Source of all values: a machine-learned model estimating the named method's output, not calculations or measurements. Some random noise has been added.

Note that the ML-estimated HSE06 complex binding energy (neutral defects, energy cost of separating the pair) for a pair made of substitutional Br and the W interstitial in α-Ge is 2.1 eV.
The short answer is that the ML-estimated r²SCAN interfacial segregation energy (energy at the preferred interface site, taking the semiconductor interior as zero) for zirconium at an interstitial site where W meets Si(110) (remark: an idealized interface) is -2.7 eV.
For the Re$_\text{Zr}$–Se$_\text{O}$ pair in monoclinic zirconia, the ML-estimated HSE06 binding energy (positive if they attract) (between neutral defects) is 1.1 eV.
[ML-estimated HSE06] The association energy for neutral defects (isolated defects minus complex) for Co on the Cd site next to As on the Te site in zinc-blende CdTe is 1.3 eV.
Estimated relaxed interfacial work of separation for Pt-terminated delafossite-type PtCoO2(0001) coated with Au(111), with boron at 0.14 monolayer coverage at the boundary (remark: this method has passed no lab check, and failed one on pairs that react) (ML-estimated r²SCAN+rVV10): about 3.4 J m-2.
The short answer is that the ML-estimated HSE06 E<sub>bind</sub> (neutral pair from neutral constituents, energy cost of separating the pair) for the silver-nickel pair (Ag<sub>Ge</sub>–Ni<sub>i</sub>) in zincblende SiGe (an ordered alloy) is 1.5 eV.
According to ML-estimated r²SCAN, the interfacial segregation energy for an interstitial vanadium atom at the buried interface of ZrIr3-covered SiGe(001) (remark: an idealized interface) equals -2.26 eV.
Method: ML-estimated HSE06; property: binding energy for neutral defects (energy cost of separating the pair); structure: the Ni-O pair (Ni$_{\mathrm{Ge}}$–O$_{\mathrm{i}}$) in zinc-blende Si$_{0.5}$Ge$_{0.5}$ (modeled as an ordered alloy); value: 0.4 eV.
The ML-estimated r²SCAN functional places the separation energy per unit area (after relaxation, impurity kept on the side that minimizes the energy) for Y-terminated aluminium diboride-type YB2(11-21) covered first with sulfur at a coverage of 0.17 ML and then with RuAl(110) (remark: not checked against measurements) at 1.25 J m-2.
The table lists the ML-estimated r²SCAN minimum segregation energy (interface minus semiconductor interior, at the most favourable site) for one gallium atom in place of a host Ge atom at the interface of Ge(001) with an overlayer of Ti0.8Zr0.2O2 (remark: an idealized interface; a learned potential made the glass) as -0.40 eV.
Checked the ML-estimated r²SCAN segregation energy per atom (most stable interface position minus a position inside the semiconductor) for the Sb_Ge substitutional defect at the interface that Ge(001) forms with Ti0.8Zr0.2O2 (remark: an idealized interface; a learned potential made the glass) and got -0.6 eV.
In the case of the oxygen interstitial at the plane of contact between Ta (bcc) and Si(110) (remark: an idealized interface), the segregation energy per atom (most stable interface position minus a position inside the semiconductor) from ML-estimated r²SCAN is -0.5 eV.
In this work, the interfacial work of separation for Pb(111) on molybdenum disilicide-type MoSi2(001) with 2.9e14 atoms/cm² of magnesium where the two meet (remark: not checked against measurements) at the ML-estimated r²SCAN level is 1.05 J m-2.
As for a molybdenum–ruthenium defect pair (Moᵢ–Ruᵢ) in α-Ge, the binding energy (neutral defects, positive means attraction) with ML-estimated HSE06 comes out at 1.3 eV.
System: the titanium interstitial at an interface site in the Ga/Ge(001) stack (remark: an idealized interface); functional: ML-estimated r²SCAN; segregation energy (energy change on moving the dopant from inside the semiconductor to its most stable interface site): about -2.9 eV.
Using ML-estimated HSE06, we find that the interstitial binding energy (relative to the existing neutral cluster and a distant neutral interstitial, positive if bound) for a single Sb4V defect in Ge (germanium) after capturing interstitial titanium is 1.8 eV.
We consider Ni(111) on rutile-type IrO2(110) with boron at an areal density of 10.0 nm^-2 trapped beneath the film (remark: this method has passed no lab check, and failed one on pairs that react), for which the ML-estimated r²SCAN+rVV10 work of separation (relaxed, with the impurity staying on whichever surface gives the lower energy) is 4.04 J m-2.
ML-estimated HSE06 binding energy of the complex for neutral pair from neutral constituents (positive if bound) for the complex formed by a Ru atom occupying a Ge lattice site and a Cr atom occupying a Ge lattice site in zinc blende SiGe (ordered mixed crystal): about 0.40 eV.
